Machine-learning estimates for real and hypothetical materials.

formula & space group & system & theory & remark & result \\
\hline
Ag$_{2}$InAlTe$_{4}$ (silver indium aluminum telluride) & I-4 & - & ML-r2SCAN and r2SCAN+rVV10 & - & static dielectric constant κ 11 \\
F-43m CdTe(110) deposited on P4$_{2}$/mnm MgF$_{2}$(100) & - & - & ML-r2SCAN+rVV10 with HSE06 band edges & - & barrier height for holes going from CdTe to MgF$_{2}$ 5.8 eV \\
Sn$_{2}$Ta$_{2}$O$_{9}$ (tin tantalum oxide) & C2/c & neutral vacancy on the oxygen sublattice, O-rich & ML-r2SCAN meta-GGA & - & formation energy 4.1 eV \\
amorphous Ge–Sn–Ga–O (20.3 at.% Ge, 7.6 at.% Sn, 6.5 at.% Ga and 65.6 at.% O) & - & - & ML-r2SCAN+rVV10 & a learned potential made the glass & formation energy -1.7 eV atom⁻¹ \\
Sr$_{2}$YCu$_{3}$O$_{6}$ (strontium yttrium copper oxide) & Cmme & neutral vacancy on the oxygen sublattice, O-rich & ML-r2SCAN meta-GGA & - & formation energy 2.9 eV \\
Pnnm NiSb$_{2}$(010) on a P-3m1 PtS$_{2}$(0001) substrate & - & - & ML-r2SCAN+rVV10 with HSE06 band edges & this method failed a lab check & electron barrier height 0.5 eV \\
Pb(111) deposited on CuAl2-type Ta$_{2}$B(101) & - & - & ML-r2SCAN+rVV10 & this method failed a lab check & work of separation 2.4 J/m² \\
Y$_{2}$PtIn intermetallic & P6$_{3}$/mmc & - & ML-r2SCAN meta-GGA & - & ω$_{p}$ 3.5 eV \\
SrCu$_{2}$O$_{2}$ (strontium copper oxide) & I4$_{1}$/amd & (101)-oriented surface, from the bulk band edges & ML-HSE06 hybrid DFT & - & ionization potential 3.8 eV \\
PdCuTlLaF$_{12}$ & Cc & - & ML-r2SCAN meta-GGA & - & shear modulus G 19 GPa \\
V3Cr3Ge2 & R3m & - & ML-r2SCAN meta-GGA & - & predicted bandgap energy 0.0 eV \\
(010)-oriented PrSI surface & Pca2$_{1}$ & - & ML-r2SCAN+rVV10 & 4f levels left out & ionization potential 6.5 eV \\